## amorphous Mg₀.₈₇Al₀.₁₃Ox
ML-DFT-r2SCAN results
remark: a learned potential made the glass
formation energy: -2.78 eV/atom